The following values are all machine-learning estimates of the named functional's results, rather than calculations or measurements. Some random noise has been added.

Modelling an extra H atom between lattice sites at an interface site in the MgPd/silicon(111) stack (remark: an idealized interface) with ML-predicted DFT (r2SCAN), one finds that the interfacial segregation energy is -1.15 eV.
Result for the scandium–zinc complex (Sc_{Ge}–Znᵢ) in rutile germania, ML-predicted hybrid DFT (HSE06) level, binding energy (positive if they attract) (between neutral defects): about 3.40 eV.
Note that the ML-predicted DFT (r2SCAN) relaxed work of separation (impurity left on the energetically preferred surface) for an interface holding 12.6 atoms of F per square nanometre between palladium(111) and tungsten trioxide (010) (remark: not checked against measurements) is about 0.1 J/m².
The ML-predicted hybrid DFT (HSE06) prediction for the trapping energy (energy released when the neutral cluster binds one more neutral interstitial) of a single Cr interstitial held at the dopant-decorated vacancy Al3V in diamond-cubic Ge (Fd-3m) is 3.0 eV.
Evaluating the interface segregation energy for an extra vanadium atom between lattice sites at the interface between amorphous SiO₁.₂₂N₀.₅₂ and silicon(100) (remark: an idealized interface; a learned potential made the glass) with ML-predicted DFT (r2SCAN) gives -0.2 eV.
Based on ML-predicted DFT (r2SCAN), the relaxed work of separation (cost per unit area of detaching the film, with the impurity on the more favourable face) for an interface holding O impurities at 1.1e15 cm⁻² between palladium(001) and polar orthorhombic hafnia-type hafnium oxide (210) (remark: not checked against measurements) is estimated at about 0.6 J/m².
Modelling a film of barium(110) on TaN-terminated ditantalum nitride (101̄1) with a sheet density of 6.3e14 C atoms per cm² at the interface (remark: this method has passed no lab check, and failed one on pairs that react) with ML-predicted r2SCAN+rVV10, one finds that the relaxed work of separation is 1.78 J/m².
When the nickel monoaluminide (110)-on-tantalum monoboride (111) interface carrying O at a coverage of 0.80 ML (remark: this method has passed no lab check, and failed one on pairs that react) is treated with ML-predicted r2SCAN+rVV10, the work of separation after relaxation is 1.4 J/m².
The separation energy per unit area (after relaxation, impurity kept on the side that minimizes the energy) for polar orthorhombic hafnia-type hafnium oxide (210) coated with palladium(111), with 14.0 Ti atoms per square nanometre at the boundary (remark: not checked against measurements), according to ML-predicted DFT (r2SCAN), is 2.7 J/m².
Note on Bi on Si's site next to interstitial B in 4H-SiC (P63mc): pairing energy for neutral pair from neutral constituents (positive = bound) with ML-predicted hybrid DFT (HSE06) is 0.5 eV.
The ML-predicted hybrid DFT (HSE06) number for the pairing energy (isolated defects minus complex) for neutral defects of a Na interstitial defect adjacent to an Au interstitial defect in ZnTe (zinc telluride) is 1.4 eV.
Modelling the interface between bismuth(0001) and aluminum nitride (101̄0) containing 2.8 N atoms per square nanometre (remark: not checked against measurements) with ML-predicted DFT (r2SCAN), one finds that the relaxed separation energy per unit area is about 0.76 J/m².
Question: For trinickel silicide on germanium(111) with the S-on-Ge substitution at the interface (remark: an idealized interface), what is the energy of segregation (dopant at the optimal interface site minus dopant in the semiconductor) in ML-predicted DFT (r2SCAN)? Answer: -3.3 eV.
Applied to interstitial O sitting between the vanadium disilicide film and the SiGe(100) surface (remark: an idealized interface), ML-predicted DFT (r2SCAN) gives the interface segregation energy (lowest-energy interface site minus semiconductor bulk site) as -0.76 eV.
Note on interstitial chromium next to interstitial silver in zinc-blende Si₀.₅Ge₀.₅ (F-43m, cubic, an ordered alloy): E_b (neutral pair from neutral constituents, energy cost of separating the pair) with ML-predicted hybrid DFT (HSE06) is 0.6 eV.
Based on ML-predicted DFT (r2SCAN), the dopant segregation energy (positive if the dopant prefers the semiconductor interior to every interface site) for the tungsten disilicide/silicon(100) heterointerface hosting the Zn interstitial (remark: an idealized interface) is estimated at -2.3 eV.
The entry for a vacancy of O next to P on O's site in HfSiO4 (I41/amd) records the ML-predicted hybrid DFT (HSE06) binding energy (positive if they attract) (between neutral defects) as about 2.4 eV.
